amorphous Si60H29C11 at 2.402 g/cm³
functional: ML-r2SCAN+rVV10
remark: a learned potential made the glass
Young's modulus: 117 GPa